Machine-learning estimates, not calculations

ML-HSE06 gives a complex of Ca on the Hf sublattice and Fe occupying one Hf site at nearest-neighbour separation in baddeleyite-type HfO2 (remark: shallow levels aren't counted) a thermodynamic charge transition level (+1/0) from the valence band of 0.54 eV.

ML-HSE06 gives C on Si's site next to interstitial Li in α-quartz SiO2 (remark: shallow levels aren't counted) a transition level above valence band (-1/-2) of 7.55 eV.

ML-estimated HSE06 predicts that the 1NN complex of the Pd_Si substitutional defect with the Al_Si substitutional defect in diamond cubic Si (remark: shallow levels aren't counted) has a 0/-1 level, VBM-referenced of 0.69 eV.

ML-predicted HSE06 gives the Ga_C-V_Si pair in 4H-SiC (remark: shallow levels aren't counted) a E(+1/0) − E_VBM of 1.02 eV.

ML-predicted HSE06 gives the first-neighbour pair formed by Se on the O sublattice and Li on the Zn sublattice in B4 ZnO (remark: shallow levels aren't counted) a (+3/+1) level measured from the valence band maximum of 0.45 eV.

ML-predicted HSE06 predicts that K at a site normally held by Al with substitutional Cl on the O site as its nearest neighbour in alpha-Al2O3 in R-3c (remark: shallow levels aren't counted) has an energy of the 0/-1 transition above the valence band top of 1.71 eV.

estimated HSE06 predicts that the Ge_Sn-Sb_Sn pair in rutile SnO2 in P42/mnm (remark: shallow levels aren't counted) has a +2/+1 thermodynamic level (from VBM) of 0 eV.

estimated HSE06 gives C on N's site next to interstitial F in wurtzite GaN in P63mc (remark: shallow levels aren't counted) a +4/+2 thermodynamic level (from VBM) of 0.36 eV.

surrogate HSE06 gives the first-neighbour pair formed by the N_i defect and P at a site normally held by C in diamond (C) (remark: shallow levels aren't counted) a thermodynamic charge transition level (0/-1) from the valence band of 5.1 eV.

ML-HSE06 gives the Y_La substitutional defect in the first coordination shell of the Be_i defect in rhombohedral perovskite LaAlO3 (remark: shallow levels aren't counted) a ε(+2/0) − E_V of 4.71 eV.

ML-HSE06 predicts that one Au atom in place of a host Ge atom immediately neighbouring the Al_Ge substitutional defect in Ge-I (remark: shallow levels aren't counted) has a location of ε(-1/-2) above the valence band edge of 0.47 eV.

ML-estimated HSE06 predicts that the 1NN complex of Na on the Ca sublattice with Te occupying one F site in fluorite CaF2 (remark: shallow levels aren't counted) has a transition level above valence band (+3/+2) of 1.47 eV.

estimated HSE06 gives a nearest-neighbor pair of a magnesium vacancy and antimony on the magnesium site in rock-salt MgO (remark: shallow levels aren't counted) a -1/-3 level relative to the VBM of 6.23 eV.

ML-predicted HSE06 predicts that a nearest-neighbor pair of Ta on the Si site and Si substituting for N in orthorhombic Si2N2O (remark: shallow levels aren't counted) has a transition level above valence band (-1/-2) of 5.44 eV.

estimated HSE06 predicts that Sr at a Zn site paired with a Ti_Zn substitution in cubic ZnS (remark: shallow levels aren't counted) has a thermodynamic +1/0 level above the valence band of 2.13 eV.

ML-predicted HSE06 gives Li on Ga's site next to Y on Ga's site in monoclinic Ga2O3 (remark: shallow levels aren't counted) a transition level above valence band (-1/-2) of 1.74 eV.